Approximate values from a learned model for known or invented materials (not first-principles results)

the BeS (110) (F4̄3m)/GeAsSe (001) (Pnna) heterojunction was studied in ML-r2SCAN+rVV10 with HSE06 band edges, where its valence offset (film less substrate) equals -0.94 eV. Within ML-r2SCAN+rVV10 with HSE06 band edges, P-3m1 ZrSe2(0001) on Fm-3m BaO(100) is found to have a valence offset (film less substrate) of 0.03 eV. Fm-3m LiBr(100) on C2221 BaNb2O6(001) was studied in ML-r2SCAN+rVV10 with HSE06 band edges, where its valence offset (film less substrate) equals 1.25 eV. Within ML-r2SCAN+rVV10 with HSE06 band edges, the AlGaN₂ (010) (Pmc2₁) [wurtzite (10-10)]/HfO₂ (010) (Pbca) heterojunction is found to have a valence offset (film less substrate) of 1.56 eV. Within ML-r2SCAN+rVV10 with HSE06 band edges, the Sr₄As₂O (001) (I4/mmm)/AlInP₂ (112) (P4̄m2) [zincblende (110)] heterojunction is found to have a valence offset (film less substrate) of 0.52 eV. Within ML-r2SCAN+rVV10 with HSE06 band edges, the CuSbS₂ (001) (Pnma)/CuAlTe₂ (001) (I4̄2d) heterojunction is found to have a valence offset (film less substrate) of -0.04 eV. the Sr₂TiO₄ (001) (I4/mmm)/Si₃Ge (112) (P4̄m2) [diamond structure (110)] heterojunction was studied in ML-r2SCAN+rVV10 with HSE06 band edges, where its valence offset (film less substrate) equals -3.37 eV. the Si (110) (Fd3̄m)/Si (111) (Fd3̄m) heterojunction was studied in ML-r2SCAN+rVV10 with HSE06 band edges, where its valence offset (film less substrate) equals -0.11 eV.